Estimates for ideal, clean interfaces

With surrogate r2SCAN+rVV10, we obtain for cubic Ge(110) deposited on tetragonal CuGaSe2(103) a work of separation of 1.4 J/m². Calculations on hexagonal Ni3N(0001) deposited on rhombohedral KLuS2(0001) with surrogate r2SCAN+rVV10 (remark: this method failed a lab check: work of separation) yield a work of separation of 0.6 J/m². Calculations on tetragonal Cu2ZnGeS4(001) deposited on orthorhombic AlGaN2(100) [wurtzite (11-20)] with surrogate r2SCAN+rVV10 yield a work of separation of 1.5 J/m². With surrogate r2SCAN+rVV10, we obtain for hexagonal NbB2(10-11) deposited on tetragonal MoSi2(101) a work of separation of 3.8 J/m². Calculations on P63/mmc MoSe2(0001) on Fm-3m Xe(111) with surrogate r2SCAN+rVV10 yield a work of separation of 0.2 J/m². With surrogate r2SCAN+rVV10, we obtain for cubic RbF(100) deposited on cubic AlAs(100) a work of separation of 0.9 J/m². With surrogate r2SCAN+rVV10, we obtain for hexagonal Cd(10-11) deposited on orthorhombic Ni2Si(101) a work of separation of 2.4 J/m². Calculations on TiSi2(021) (Cmcm) deposited on hexagonal Co(10-10) with surrogate r2SCAN+rVV10 yield a work of separation of 3.5 J/m². With surrogate r2SCAN+rVV10, we obtain for Fm-3m Ni(100) on Fm-3m HfN(100) a work of separation of 3.4 J/m². With surrogate r2SCAN+rVV10, we obtain for orthorhombic IrSi(101) deposited on orthorhombic Ca2Al2O5(110) (remark: this method failed a lab check: work of separation) a work of separation of 1.5 J/m². Calculations on TaN(11-20) (P-6m2) deposited on trigonal Ce2N2Se(01-11) with surrogate r2SCAN+rVV10 (remark: this method failed a lab check: work of separation) yield a work of separation of 2.2 J/m². With surrogate r2SCAN+rVV10, we obtain for cubic CoSi2(111) deposited on cubic Pt(100) a work of separation of 4.5 J/m². With surrogate r2SCAN+rVV10, we obtain for hexagonal Nb3Te4(10-10) deposited on orthorhombic Cu2GeTe3(121) a work of separation of 1 J/m². Calculations on orthorhombic IrSi(010) deposited on hexagonal SrP(10-10) with surrogate r2SCAN+rVV10 (remark: this method failed a lab check: work of separation) yield a work of separation of 2.1 J/m². With surrogate r2SCAN+rVV10, we obtain for cubic HoTl(110) deposited on cubic NdTe(100) a work of separation of 1.2 J/m². With surrogate r2SCAN+rVV10, we obtain for Cmce Bi2TeO6(010) on I-4 Cu2ZnSnS4(001) a work of separation of 1.1 J/m².